Crystal  Symmetry  Method  Longitudinal wave velocity [km s⁻¹]
Sr₅OSe₄  I4  ML-r²SCAN+rVV10  4.4
Sc₂Lu₂Na₂SeO₁₀  P2₁/c  ML-r2SCAN  6.1